Surrogate-model predictions

β-SiC, Sb in place of one Si atom beside P substituting for C | ML-predicted HSE06 | binding energy of the +1 complex: -0.54 eV